Machine-learning estimates, not calculations

According to ML-predicted HSE06, the K$_{\mathrm{Si}}$–Li$_{\mathrm{i}}$ center in Si-I has a binding energy of the complex (K$_{\mathrm{Si}}^{1+}$ + Li$_{\mathrm{i}}^{1+}$ ⇌ (K$_{\mathrm{Si}}$-Li$_{\mathrm{i}}$)$^{2+}$, > 0 is attractive) of 0.4 eV.
At the ML-HSE06 level, the F$_{\mathrm{O}}$–Y$_{\mathrm{Mg}}$ center in periclase (MgO) (remark: shallow levels aren't counted) shows a (1+/0) level relative to the valence band maximum of 5.95 eV.
According to ML-HSE06, the B$_{\mathrm{Ga}}$–C$_{\mathrm{i}}$ center in wurtzite GaN (remark: shallow levels aren't counted) has a (0/1-) level's depth below the conduction band minimum of 0.09 eV.
According to surrogate HSE06, the W$_{\mathrm{In}}$–W$_{\mathrm{In}}$ center in InGaZnO$_4$ in P2/m (chemically ordered alloy) (remark: shallow levels aren't counted) has a (4+/3+) level's depth below the conduction band minimum of 0.9 eV.
According to ML-predicted HSE06, the Sc$_{\mathrm{In}}$–Ti$_{\mathrm{In}}$ center in cubic In$_2$O$_3$ (remark: shallow levels aren't counted) has a (2+/1+) level relative to the valence band maximum of 0.15 eV.
According to surrogate HSE06, the Na$_{\mathrm{Hf}}$–S$_{\mathrm{O}}$ center in monoclinic HfO$_2$ (remark: shallow levels aren't counted) has a (1+/1-) level relative to the valence band maximum of 2.42 eV.
According to ML-estimated HSE06, the Mo$_{\mathrm{Zr}}$–Na$_{\mathrm{i}}$ center in baddeleyite (ZrO$_2$) (remark: shallow levels aren't counted) has a (1-/2-) level's depth below the conduction band minimum of 0.02 eV.
At the surrogate HSE06 level, Sc on Al's site next to Sc on Al's site in α-Al2O3 in R-3c shows a binding energy of the complex (Sc$_{\mathrm{Al}}^{1-}$ + Sc$_{\mathrm{Al}}^{0}$ ⇌ (Sc$_{\mathrm{Al}}$-Sc$_{\mathrm{Al}}$)$^{1-}$, > 0 is attractive) of 0.67 eV.
At the surrogate r²SCAN level, the Mn–vacancy pair moving on the C sublattice in diamond-cubic C in Fd-3m, no. 227 (q = 0) shows a migration barrier of 7.49 eV.
At the surrogate HSE06 level, the Zr$_{\mathrm{Y}}$–Ni$_{\mathrm{i}}$ center in cubic Y$_2$O$_3$ shows a binding energy of the complex (Fermi level at the conduction band minimum, > 0 is attractive) of 0.34 eV.
According to surrogate HSE06, the Ag$_{\mathrm{B}}$–V$_{\mathrm{N}}$ center in h-BN in P6$_3$/mmc has a binding energy of the complex (Ag$_{\mathrm{B}}^{2-}$ + V$_{\mathrm{N}}^{1+}$ ⇌ (Ag$_{\mathrm{B}}$-V$_{\mathrm{N}}$)$^{1-}$, > 0 is attractive) of 6.38 eV.
According to estimated HSE06, the Zr$_{\mathrm{Ca}}$–V$_{\mathrm{F}}$ center in fluorite CaF$_2$ (remark: shallow levels aren't counted) has a (3+/2+) level relative to the valence band maximum of 5.92 eV.
According to surrogate HSE06, N on As's site next to Re on Ga's site in zinc-blende GaAs in F-43m has a binding energy of the complex (Fermi level at the valence band maximum, > 0 is attractive) of -0.05 eV.
According to ML-estimated HSE06, the Sn$_{\mathrm{Zn}}$–Cr$_{\mathrm{i}}$ center in wurtzite ZnO has a binding energy of the complex (neutral pair from neutral constituents, > 0 is attractive) of 0.65 eV.
According to ML-estimated r²SCAN, W migration by the interstitial mechanism in Cu2O in Pn-3m (cuprite, charge +6) has a migration barrier of 1.64 eV.
According to surrogate HSE06, Nb hopping between interstitial positions in β-Ga$_2$O$_3$ (q=+5) has a migration barrier of 1.65 eV.
At the ML-HSE06 level, the Fe$_{\mathrm{Al}}$–Ga$_{\mathrm{N}}$ center in wurtzite AlN in P6$_3$mc (remark: shallow levels aren't counted) shows a (4+/3+) level relative to the valence band maximum of 0.12 eV.
According to estimated HSE06, the As$_{\mathrm{Si}}$–Cu$_{\mathrm{i}}$ center in 4H-SiC (remark: shallow levels aren't counted) has a (2+/1+) level relative to the valence band maximum of 2.11 eV.
At the estimated HSE06 level, Cd on Si's site next to Si on Hf's site in HfSiO4 in I41/amd shows a binding energy of the complex (Cd$_{\mathrm{Si}}^{2-}$ + Si$_{\mathrm{Hf}}^{2-}$ ⇌ (Cd$_{\mathrm{Si}}$-Si$_{\mathrm{Hf}}$)$^{4-}$, > 0 is attractive) of -0.72 eV.
At the ML-predicted r²SCAN level, P hopping between interstitial positions in tetragonal SrTiO$_3$ (q=+3) shows a migration barrier of 1.21 eV.
At the estimated HSE06 level, As hopping between interstitial positions in orthorhombic Si$_2$N$_2$O (q=+3) shows a migration barrier of 1.02 eV.
According to ML-estimated r²SCAN, Pd hopping between interstitial positions in ordered zinc-blende InGaAs$_2$ (q=+2) has a migration barrier of 0.49 eV.
At the surrogate HSE06 level, the W$_{\mathrm{B}}$–V$_{\mathrm{B}}$ center in cubic BAs in F$\bar{4}$3m (remark: shallow levels aren't counted) shows a (1-/2-) level relative to the valence band maximum of 1.75 eV.
At the estimated HSE06 level, Pd hopping between interstitial positions in rutile GeO$_2$ (q=+2) shows a migration barrier of 0.96 eV.